Predictions of a model fitted to DFT for known or invented materials

[ML-r2SCAN+rVV10] amorphous Si50Fe50 oxide (remark: a learned potential made the glass): Young's modulus of elasticity = 66 GPa
[ML-HSE06 hybrid DFT] Sc6Si5Ni13Ge8P3 (P3m1): predicted bandgap energy = 0.00 eV
[ML-r2SCAN+rVV10 with HSE06 band edges] Zr-terminated CaZrO3 (010) (orthorhombic perovskite structure) covered by Cu (001): electron injection barrier = 2.17 eV
[ML-r2SCAN+rVV10] CdZn2PBr3(30-1) slab (Pm, monoclinic): surface energy γ = 0.37 J m⁻²